orthorhombic RbCdCl3 (rubidium cadmium chloride) in Pnma, orthorhombic, at T = 300 K
functional: ML-r2SCAN+rVV10
median velocity of the phonons responsible for heat conduction: 1.7 km s⁻¹

Ba3Sb2O6 in P-1, at 300 K
functional: ML-r2SCAN meta-GGA
median velocity of the phonons responsible for heat conduction: 1.7 km s⁻¹

orthorhombic Sr2MgCu6Ge3Te12 in Fmm2, orthorhombic, at T = 300 K
functional: ML-r2SCAN+rVV10
median velocity of the phonons responsible for heat conduction: 1.5 km s⁻¹

BaSrOTe in R3m, at 300 K
functional: ML-r2SCAN+rVV10
median velocity of the phonons responsible for heat conduction: 1.8 km s⁻¹

trigonal NiZrSeO6 in P-31c, trigonal, at T = 300 K
functional: ML-r2SCAN+U
median velocity of the phonons responsible for heat conduction: 3.2 km s⁻¹

monoclinic Mo3S7Cl4 in P21/c, monoclinic, at T = 300 K
functional: ML-r2SCAN+rVV10
median velocity of the phonons responsible for heat conduction: 1.9 km s⁻¹

monoclinic InB3N4 in Cm, monoclinic, at T = 300 K
functional: ML-r2SCAN meta-GGA
median velocity of the phonons responsible for heat conduction: 4.7 km s⁻¹

orthorhombic VF2 (vanadium(II) fluoride) in Pnma, orthorhombic, at T = 300 K
functional: ML-r2SCAN+rVV10
median velocity of the phonons responsible for heat conduction: 2.8 km s⁻¹

orthorhombic Cs2Au2MgTe4 in C222, orthorhombic, at T = 300 K
functional: ML-r2SCAN+rVV10
median velocity of the phonons responsible for heat conduction: 1.08 km s⁻¹

Mg3Zn6Hg3Te4S8 in P1, at 300 K
functional: ML-r2SCAN meta-GGA
median velocity of the phonons responsible for heat conduction: 1.7 km s⁻¹

monoclinic MgZnHg2Te4 in Cm, monoclinic, at T = 300 K
functional: ML-r2SCAN+rVV10
median velocity of the phonons responsible for heat conduction: 1.4 km s⁻¹

tetragonal Au2S (gold(I) sulfide) in P4/nmm, tetragonal, at T = 300 K
functional: ML-r2SCAN+rVV10
median velocity of the phonons responsible for heat conduction: 1.4 km s⁻¹

tetragonal Cu2MgGeTe4 in I-42m, tetragonal, at T = 300 K
functional: ML-r2SCAN+rVV10
median velocity of the phonons responsible for heat conduction: 1.9 km s⁻¹

triclinic C17H20N2O in P1, triclinic, at T = 300 K
functional: ML-r2SCAN meta-GGA
median velocity of the phonons responsible for heat conduction: 2.4 km s⁻¹

monoclinic Cs4Ba2PtI10 in C2/c, monoclinic, at T = 300 K
functional: ML-r2SCAN+rVV10
median velocity of the phonons responsible for heat conduction: 1.05 km s⁻¹

monoclinic Cs2ZnGeTe4 in C2/c, monoclinic, at T = 300 K
functional: ML-r2SCAN+rVV10
median velocity of the phonons responsible for heat conduction: 1.13 km s⁻¹

tetragonal NaMgSb in P4/nmm, tetragonal, at T = 300 K
functional: ML-r2SCAN+rVV10
median velocity of the phonons responsible for heat conduction: 2.1 km s⁻¹

orthorhombic CoPdPt2O6 in Cmmm, orthorhombic, at T = 300 K
functional: ML-r2SCAN+U
median velocity of the phonons responsible for heat conduction: 3.1 km s⁻¹

triclinic C2H6MnO6P2 in P-1, triclinic, at T = 300 K
functional: ML-r2SCAN+rVV10
median velocity of the phonons responsible for heat conduction: 2.8 km s⁻¹

monoclinic Sc2GaBiSe6 in C2/c, monoclinic, at T = 300 K
functional: ML-r2SCAN+rVV10
median velocity of the phonons responsible for heat conduction: 1.6 km s⁻¹

orthorhombic MnAu2O5 in Pbcn, orthorhombic, at T = 300 K
functional: ML-r2SCAN+U
median velocity of the phonons responsible for heat conduction: 2.4 km s⁻¹

monoclinic CsAlW2O8 (cesium aluminum tungstate) in C2/c, monoclinic, at T = 300 K
functional: ML-r2SCAN meta-GGA
median velocity of the phonons responsible for heat conduction: 1.7 km s⁻¹

Sc(OH)2Cl in C2, at 300 K
functional: ML-r2SCAN+rVV10
median velocity of the phonons responsible for heat conduction: 3.2 km s⁻¹

monoclinic InAl2MoO6 in C2/c, monoclinic, at T = 300 K
functional: ML-r2SCAN+U
median velocity of the phonons responsible for heat conduction: 3.6 km s⁻¹

tetragonal Ra2CuUS6 in I4/m, tetragonal, at T = 300 K
functional: ML-r2SCAN meta-GGA
median velocity of the phonons responsible for heat conduction: 1.7 km s⁻¹

orthorhombic Ba6ZrO8 in Cmmm, orthorhombic, at T = 300 K
functional: ML-r2SCAN meta-GGA
median velocity of the phonons responsible for heat conduction: 2.2 km s⁻¹

SrAl4O7 in Pmn21, at 300 K
functional: ML-r2SCAN meta-GGA
median velocity of the phonons responsible for heat conduction: 2.2 km s⁻¹

triclinic SnGeO2 in P1, triclinic, at T = 300 K
functional: ML-r2SCAN+U
median velocity of the phonons responsible for heat conduction: 2.1 km s⁻¹

trigonal NiGa2O4 (nickel gallate) in P-3m1, trigonal, at T = 300 K
functional: ML-r2SCAN+rVV10
median velocity of the phonons responsible for heat conduction: 3.5 km s⁻¹

MnTiGeO5 in Pnnm, at 300 K
functional: ML-r2SCAN+U
median velocity of the phonons responsible for heat conduction: 3.3 km s⁻¹

triclinic Y3BiO6 in P-1, triclinic, at T = 300 K
functional: ML-r2SCAN meta-GGA
median velocity of the phonons responsible for heat conduction: 2.6 km s⁻¹

orthorhombic BaSr2Si2O7 in Pmn21, orthorhombic, at T = 300 K
functional: ML-r2SCAN meta-GGA
median velocity of the phonons responsible for heat conduction: 2.6 km s⁻¹